| Formula | Theory | Remark | Energy of formation [eV/atom] |
|---|---|---|---|
| non-crystalline (SrO)0.667(La2O3)0.333 | ML-r²SCAN+rVV10 | a learned potential made the glass | -3.28 |
| non-crystalline (Al2O3)0.653(ZrO2)0.215(TiO2)0.132 | ML-r²SCAN+rVV10 | a learned potential made the glass | -3.30 |
| non-crystalline Ni51B49 (at.%) | ML-DFT (r2SCAN) | a learned potential made the glass | -0.10 |
| non-crystalline (ZrO2)0.69(PbO)0.31 | ML-r²SCAN+rVV10 | a learned potential made the glass | -3.08 |
| non-crystalline (ZnO)0.667(Ga2O3)0.111(SiO2)0.156(GeO2)0.067 | ML-r²SCAN+rVV10 | a learned potential made the glass | -1.93 |
| non-crystalline Nb36Si33Se31 (at.%) | ML-r²SCAN+rVV10 | a learned potential made the glass | -0.46 |
| non-crystalline (ZrO2)0.913(SiO2)0.062(Bi2O3)0.026 | ML-r²SCAN+rVV10 | a learned potential made the glass | -3.53 |
| non-crystalline (La2O3)0.307(SiO2)0.575(HfO2)0.118 | ML-r²SCAN+rVV10 | a learned potential made the glass | -3.47 |
| a-Fe62Co27B11 (at.%) | ML-DFT (r2SCAN) | a learned potential made the glass | 0.05 |
| non-crystalline (B2O3)0.91(Nb2O5)0.09 | ML-r²SCAN+rVV10 | a learned potential made the glass | -2.57 |
| non-crystalline (WO3)0.95(MgO)0.05 | ML-r²SCAN+rVV10 | a learned potential made the glass | -2.24 |
| non-crystalline Hf0.74Al0.26O0.75N0.75 | ML-r²SCAN+rVV10 | a learned potential made the glass | -2.58 |
| non-crystalline Bi41Ge29Sb8Se22 (at.%) | ML-r²SCAN+rVV10 | a learned potential made the glass | -0.03 |
| non-crystalline (ZnO)0.585(GeO2)0.195(SiO2)0.195(Ga2O3)0.026 | ML-r²SCAN+rVV10 | a learned potential made the glass | -1.97 |
| non-crystalline (SiO2)0.589(Al2O3)0.227(ZrO2)0.184 | ML-r²SCAN+rVV10 | a learned potential made the glass | -3.12 |
| amorphous Si49Co41C10 oxynitride with 54% N | ML-r²SCAN+rVV10 | a learned potential made the glass | -1.46 |
| non-crystalline (Bi2O3)0.537(BaO)0.374(Al2O3)0.089 | ML-r²SCAN+rVV10 | a learned potential made the glass | -1.85 |
| non-crystalline Sn4Se96 (at.%) | ML-r²SCAN+rVV10 | a learned potential made the glass | 0.06 |
| amorphous Co30N56Nb14 | ML-DFT (r2SCAN) | a learned potential made the glass | -0.15 |
| amorphous Hf39Zr34Fe27 oxide | ML-r²SCAN+rVV10 | a learned potential made the glass | -3.36 |
| amorphous La64Zr28Si8 oxide | ML-r²SCAN+rVV10 | a learned potential made the glass | -3.68 |
| non-crystalline Ti32Ge21Si21Se26 (at.%) | ML-r²SCAN+rVV10 | a learned potential made the glass | -0.49 |
| non-crystalline (SiO2)0.98(Al2O3)0.02 | ML-r²SCAN+rVV10 | a learned potential made the glass | -2.98 |
| non-crystalline Si38H35C27 (2.096 g/cc) | ML-r²SCAN+rVV10 | a learned potential made the glass | 0.08 |
| non-crystalline Y14Si66C20 (at.%, 1.921 g/cc) | ML-r²SCAN+rVV10 | a learned potential made the glass | 0.08 |
| non-crystalline (TiO2)0.53(BaO)0.47 | ML-r²SCAN+rVV10 | a learned potential made the glass | -3.36 |
| non-crystalline Ge11Sb28Te37S24 (at.%) | ML-r²SCAN+rVV10 | a learned potential made the glass | -0.08 |
| non-crystalline (SrO)0.382(SiO2)0.344(Nb2O5)0.166(Ta2O5)0.108 | ML-r²SCAN+rVV10 | a learned potential made the glass | -3.09 |
| non-crystalline (TiO2)0.447(La2O3)0.176(SiO2)0.294(ZrO2)0.082 | ML-r²SCAN+rVV10 | a learned potential made the glass | -3.43 |
| non-crystalline (Ga2O3)0.549(P2O5)0.221(HfO2)0.23 | ML-r²SCAN+rVV10 | a learned potential made the glass | -2.39 |
| non-crystalline (Ta2O5)0.667(BaO)0.183(ZrO2)0.15 | ML-r²SCAN+rVV10 | a learned potential made the glass | -3.14 |
| a-Ni49Fe17B34 (at.%) | ML-DFT (r2SCAN) | a learned potential made the glass | -0.10 |